{"compound": "PbSn0.5Ti0.5O3/SrHfO3 heterojunction on a (001) K0.5Ag0.5Ta0.25Nb0.75O3 substrate", "method": "an ML model of a dielectric-dependent hybrid + SOC", "remark": "this method failed a lab check", "valence band offset of PbSn0.5Ti0.5O3 with respect to SrHfO3 [eV]": 1.18}
{"compound": "KTaO3/SrHfO3 on LaScO3(001)", "method": "an ML model of a dielectric-dependent hybrid + SOC", "remark": "this method failed a lab check", "valence band offset of KTaO3 with respect to SrHfO3 [eV]": 0.40}
{"compound": "PbTiO3/K0.5Ag0.5TaO3 heterojunction on a (001) K0.5Ag0.5NbO3 substrate", "method": "an ML model of a dielectric-dependent hybrid + SOC", "remark": "this method failed a lab check", "valence band offset of PbTiO3 with respect to K0.5Ag0.5TaO3 [eV]": 0.91}
{"compound": "Ba0.5Pb0.5TiO3/LaAl0.5Lu0.5O3 heterojunction on a (001) SrSnO3 substrate", "method": "an ML model of a dielectric-dependent hybrid + SOC", "remark": "this method failed a lab check", "valence band offset of Ba0.5Pb0.5TiO3 with respect to LaAl0.5Lu0.5O3 [eV]": 0.59}
{"compound": "β-AlGaO3/β-(Al0.75Ga0.25)2O3 heterojunction on a (001) β-Al0.25In0.25Ga1.5O3 substrate", "method": "an ML model of a dielectric-dependent hybrid + SOC", "remark": "this method failed a lab check", "valence band offset of β-AlGaO3 with respect to β-Al1.5Ga0.5O3 [eV]": 0.19}
{"compound": "LaSc0.5In0.5O3/SrTiO3 on BaTiO3(001)", "method": "an ML model of a dielectric-dependent hybrid + SOC", "remark": "this method failed a lab check", "valence band offset of LaSc0.5In0.5O3 with respect to SrTiO3 [eV]": -0.34}
{"compound": "BaHf0.5Ti0.5O3/KNbO3 heterojunction on a (001) BaHf0.5Ti0.5O3 substrate", "method": "an ML model of a dielectric-dependent hybrid + SOC", "remark": "this method failed a lab check", "valence band offset of BaHf0.5Ti0.5O3 with respect to KNbO3 [eV]": -0.32}
{"compound": "SrZr0.75Sn0.25O3/PbTiO3 heterojunction on a (001) Ba0.5Ca0.5Zr0.25Hf0.75O3 substrate", "method": "an ML model of a dielectric-dependent hybrid + SOC", "remark": "this method failed a lab check", "valence band offset of SrZr0.75Sn0.25O3 with respect to PbTiO3 [eV]": -1.62}
{"compound": "BaTiO3/YScO3 heterojunction on a (001) SrSnO3 substrate", "method": "an ML model of a dielectric-dependent hybrid + SOC", "remark": "this method failed a lab check", "valence band offset of BaTiO3 with respect to YScO3 [eV]": 0.27}
{"compound": "β-(Al0.625Ga0.375)2O3/β-Ga2O3 heterojunction on a (−201) β-Al0.25In0.25Ga1.5O3 substrate", "method": "an ML model of a dielectric-dependent hybrid + SOC", "remark": "this method failed a lab check", "valence band offset of β-Al1.25Ga0.75O3 with respect to β-Ga2O3 [eV]": -0.24}
{"compound": "Sr0.5Pb0.5Zr0.75Ti0.25O3/KTaO3 heterojunction on a (001) K0.5Ag0.5TaO3 substrate", "method": "an ML model of a dielectric-dependent hybrid + SOC", "remark": "this method failed a lab check", "valence band offset of Sr0.5Pb0.5Zr0.75Ti0.25O3 with respect to KTaO3 [eV]": 1.11}
{"compound": "Sr0.5Pb0.5HfO3/BaHf0.75Ge0.25O3 heterojunction on a (001) LaScO3 substrate", "method": "an ML model of a dielectric-dependent hybrid + SOC", "remark": "this method failed a lab check", "valence band offset of Sr0.5Pb0.5HfO3 with respect to BaHf0.75Ge0.25O3 [eV]": 1.17}
{"compound": "β-Al0.75In0.25GaO3/β-(Al0.625Ga0.375)2O3 heterojunction on a (010) β-Al0.75Ga1.25O3 substrate", "method": "an ML model of a dielectric-dependent hybrid + SOC", "remark": "this method failed a lab check", "valence band offset of β-Al0.75In0.25GaO3 with respect to β-Al1.25Ga0.75O3 [eV]": 0.11}
{"compound": "β-Al1.25In0.25Ga0.5O3/β-(Al0.625Ga0.375)2O3 heterojunction on a (−201) β-Al0.5Ga1.5O3 substrate", "method": "an ML model of a dielectric-dependent hybrid + SOC", "remark": "this method failed a lab check", "valence band offset of β-Al1.25In0.25Ga0.5O3 with respect to β-Al1.25Ga0.75O3 [eV]": 0.23}
{"compound": "NaTa0.25Sb0.75O3/SrTiO3 heterojunction on a (001) SrSnO3 substrate", "method": "an ML model of a dielectric-dependent hybrid + SOC", "remark": "this method failed a lab check", "valence band offset of NaTa0.25Sb0.75O3 with respect to SrTiO3 [eV]": -0.74}
{"compound": "PbTiO3/NaTa0.25Nb0.75O3 heterojunction on a (001) KTaO3 substrate", "method": "an ML model of a dielectric-dependent hybrid + SOC", "remark": "this method failed a lab check", "valence band offset of PbTiO3 with respect to NaTa0.25Nb0.75O3 [eV]": 1.04}
{"compound": "KTa0.5Sb0.5O3/K0.5Ag0.5NbO3 heterojunction on a (001) SrTiO3 substrate", "method": "an ML model of a dielectric-dependent hybrid + SOC", "remark": "this method failed a lab check", "valence band offset of KTa0.5Sb0.5O3 with respect to K0.5Ag0.5NbO3 [eV]": -1.12}
{"compound": "Ca0.5Sr0.5HfO3/LaSc0.25Y0.75O3 heterojunction on a (001) KTaO3 substrate", "method": "an ML model of a dielectric-dependent hybrid + SOC", "remark": "this method failed a lab check", "valence band offset of Ca0.5Sr0.5HfO3 with respect to LaSc0.25Y0.75O3 [eV]": -0.52}
{"compound": "Ba0.5Sr0.5TiO3/Ba0.5Pb0.5TiO3 heterojunction on a (001) NdGaO3 substrate", "method": "an ML model of a dielectric-dependent hybrid + SOC", "remark": "this method failed a lab check", "valence band offset of Ba0.5Sr0.5TiO3 with respect to Ba0.5Pb0.5TiO3 [eV]": -0.87}
{"compound": "β-Al0.75In0.5Ga0.75O3/β-Al1.25In0.5Ga0.25O3 on β-Al0.25Ga1.75O3(010)", "method": "an ML model of a dielectric-dependent hybrid + SOC", "remark": "this method failed a lab check", "valence band offset of β-Al0.75In0.5Ga0.75O3 with respect to β-Al1.25In0.5Ga0.25O3 [eV]": 0.19}
{"compound": "Ba0.5Pb0.5TiO3/KTaO3 heterojunction on a (001) KNbO3 substrate", "method": "an ML model of a dielectric-dependent hybrid + SOC", "remark": "this method failed a lab check", "valence band offset of Ba0.5Pb0.5TiO3 with respect to KTaO3 [eV]": 0.92}
{"compound": "BaZr0.5Sn0.5O3/NaTaO3 on Sr0.5Pb0.5SnO3(001)", "method": "an ML model of a dielectric-dependent hybrid + SOC", "remark": "this method failed a lab check", "valence band offset of BaZr0.5Sn0.5O3 with respect to NaTaO3 [eV]": -0.47}
{"compound": "β-(In0.125Ga0.875)2O3/β-Al0.25In0.5Ga1.25O3 heterojunction on a (−201) β-Ga2O3 substrate", "method": "an ML model of a dielectric-dependent hybrid + SOC", "remark": "this method failed a lab check", "valence band offset of β-In0.25Ga1.75O3 with respect to β-Al0.25In0.5Ga1.25O3 [eV]": -0.24}
{"compound": "KTaO3/BaSn0.5Ge0.5O3 heterojunction on a (001) BaSnO3 substrate", "method": "an ML model of a dielectric-dependent hybrid + SOC", "remark": "this method failed a lab check", "valence band offset of KTaO3 with respect to BaSn0.5Ge0.5O3 [eV]": -0.01}